However they are worded, all statements below give machine-learned estimates of the named method's results, not calculations or measurements. Some random noise has been added.

If ML-r2SCAN+rVV10 is used for the In(101)/TiSi-terminated Mn5Si3-structured Ti5Si3(10-11) interface after the addition of hydrogen impurities at 7.4e14 cm⁻² (remark: this method has passed no lab check, and failed one on pairs that react), the resulting work of separation (relaxed, with the impurity staying on whichever surface gives the lower energy) is about 1.6 J m⁻².
The ML-r2SCAN+rVV10 number for the work of separation (relaxed, with the impurity staying on whichever surface gives the lower energy) of Bi(0001)/Mo-terminated cubic perovskite-structured SrMoO3(001) with chlorine at a dose of 9.1e14 cm^-2 between film and substrate (remark: this method has passed no lab check, and failed one on pairs that react) is 0.9 J m⁻².
For the relaxed separation work (lower of the values for leaving the impurity on the film or on the substrate) of the Al3Sc(111)-on-FeB-structured HfSi(210) interface carrying carbon impurities at 5.7e14 cm⁻² (remark: not checked against measurements), ML-DFT-r2SCAN yields 2.65 J m⁻².
In this work, the relaxed film-substrate work of separation for Au(111) deposited over 5.6 atoms/nm² of nitrogen on Mo-terminated A15-structured Mo3Si(001) (remark: not checked against measurements) at the ML-DFT-r2SCAN level is 1.08 J m⁻².
For the Cu(111)/K2NiF4-structured Sr2TiO4(001) interface after the addition of chromium at a coverage of 1.00 ML (remark: not checked against measurements), the interfacial work of separation at the ML-DFT-r2SCAN level of theory is 1.5 J m⁻².
For the interface between Au(001) and CuAl2-structured Ni2B(112) containing oxygen at a coverage of 0.40 ML (remark: not checked against measurements), we find the ML-DFT-r2SCAN film-substrate work of separation (including relaxation, with the impurity remaining on the surface where it is more stable) to be 0.9 J m⁻².
Going by ML-r2SCAN+rVV10, the work of adhesion (energy per area to part the interface into relaxed surfaces, leaving the impurity where the energy is lower) for Cu3Au(111)/rock salt-structured MgO(001) with 1.4e15 hydrogen atoms per square centimetre between film and substrate (remark: this method failed a lab check: a work of adhesion's change between two substrates) should be about 0.5 J m⁻².
The short answer is that the ML-r2SCAN+rVV10 relaxed separation work for a film of Au(001) on Ga2O3(010) (β-gallia type) with carbon at a coverage of 0.94 ML at the interface (remark: this method failed a lab check: a work of adhesion's change between two substrates) is about 0.56 J m⁻².
Evaluating the relaxed work of adhesion for the NiAl(110)-on-K-terminated cubic perovskite-structured KMgF3(001) interface carrying 4.2e14 chlorine atoms per square centimetre (remark: this method failed a lab check: a work of adhesion's change between two substrates) with ML-r2SCAN+rVV10 gives 0.2 J m⁻².
The ML-DFT-r2SCAN functional places the work of separation after relaxation for the Ag(111)/delafossite-structured PtCoO2(01-12) stack with manganese at 11.6 atoms per nm² between the layers (remark: not checked against measurements) at 2.13 J m⁻².
For a layer of Sb(0001) on a substrate of fluorite-structured CaF2(111) with hydrogen at 5.2 atoms per nm² sandwiched between them (remark: this method failed a lab check: a work of adhesion's change between two substrates), ML-r2SCAN+rVV10 gives the interfacial work of separation as 0.3 J m⁻².
Going by ML-DFT-r2SCAN, the interfacial work of separation for TiN(001) deposited over 3.0 carbon atoms per square nanometre on B-terminated CuAl2-structured Ta2B(001) (remark: not checked against measurements) should be 1.5 J m⁻².
Applied to the Pd(001)/delafossite-structured PtCoO2(11-20) stack with oxygen at a dose of 3.5e14 cm^-2 between the layers (remark: not checked against measurements), ML-DFT-r2SCAN gives the relaxed adhesion energy (work per area to split the interface, minimized over which surface keeps the impurity) as 1.9 J m⁻².
